Estimates for ideal, clean interfaces

1. Fmmm Cs2P3(001) on P41212 TeO2(100): ML-predicted r2SCAN+rVV10 work of interfacial separation 0.57 J m-2
2. nickel monoboride (010) covered by niobium diselenide (0001): ML-predicted r2SCAN+rVV10 work of interfacial separation 1.28 J m-2
3. lead telluride (100) covered by zirconium(0001): ML-predicted r2SCAN+rVV10 (remark: this method failed a lab check: work of separation) work of interfacial separation 2.3 J m-2
4. vanadium diboride (10-11) covered by Ru2Si(001): ML-predicted r2SCAN+rVV10 work of interfacial separation 3.47 J m-2
5. Cmc21 MoP2(111) on P4/mmm FeNi(101): ML-predicted r2SCAN+rVV10 work of interfacial separation 3.54 J m-2
6. tantalum monoboride (111) covered by titanium(10-10): ML-predicted r2SCAN+rVV10 work of interfacial separation 4.98 J m-2
7. Ti2AlN(10-10) covered by hafnium(10-10): ML-predicted r2SCAN+rVV10 work of interfacial separation 2.88 J m-2
8. bismuth silicon oxide (110) covered by rhodium(III) oxide (001): ML-predicted r2SCAN+rVV10 work of interfacial separation 1.19 J m-2
9. tantalum disilicide (10-10) covered by LaZn5(0001): ML-predicted r2SCAN+rVV10 work of interfacial separation 2.85 J m-2
10. rhombohedral lanthanum aluminate (01-12) covered by LaRu2(100): ML-predicted r2SCAN+rVV10 (remark: this method failed a lab check: work of separation) work of interfacial separation 3.05 J m-2
11. BaAgSb(0001) covered by aluminum niobate (110): ML-predicted r2SCAN+rVV10 work of interfacial separation 0.64 J m-2
12. P6/mmm YB2(11-20) on Fm-3m Xe(100): ML-predicted r2SCAN+rVV10 (remark: this method failed a lab check: work of separation) work of interfacial separation 0.26 J m-2
13. Sb2Te(0001) covered by palladium silicide (0001): ML-predicted r2SCAN+rVV10 work of interfacial separation 1.28 J m-2
14. nickel monoaluminide (111) covered by nickel arsenide (10-10): ML-predicted r2SCAN+rVV10 work of interfacial separation 2.52 J m-2
15. diplatinum silicide (101) covered by ErMg(100): ML-predicted r2SCAN+rVV10 work of interfacial separation 3.89 J m-2
16. YCu5(0001) covered by niobium diselenide (0001): ML-predicted r2SCAN+rVV10 work of interfacial separation 2.04 J m-2
17. copper aluminum diselenide (110) covered by cubic lead titanate (110): ML-predicted r2SCAN+rVV10 work of interfacial separation 1.64 J m-2
18. aluminum(100) covered by VNi3(001): ML-predicted r2SCAN+rVV10 work of interfacial separation 4.46 J m-2
19. SiGe(110) covered by vanadium(100): ML-predicted r2SCAN+rVV10 (remark: this method failed a lab check: work of separation) work of interfacial separation 3.76 J m-2
20. NdCd(111) covered by pentatungsten trisilicide (101): ML-predicted r2SCAN+rVV10 work of interfacial separation 3.19 J m-2
21. Pnma Ir2Si(010) on Pm-3n W(100): ML-predicted r2SCAN+rVV10 work of interfacial separation 5.73 J m-2
22. I4/m Nb4N5(100) on Ibam Ba2ZnAs2(010): ML-predicted r2SCAN+rVV10 (remark: this method failed a lab check: work of separation) work of interfacial separation 0.99 J m-2
23. indium monotelluride (100) covered by magnesium diboride (10-11): ML-predicted r2SCAN+rVV10 work of interfacial separation 1.24 J m-2
24. cadmium bromide (0001) covered by zirconium carbide (100): ML-predicted r2SCAN+rVV10 (remark: this method failed a lab check: work of separation) work of interfacial separation 0.42 J m-2